# A fitted model's guesses for real and hypothetical materials (not simulated directly)

With ML-r²SCAN, we obtain for La<sub>3</sub>Au<sub>2</sub>Ag (space group Fddd) a bulk modulus (K) of 62 GPa.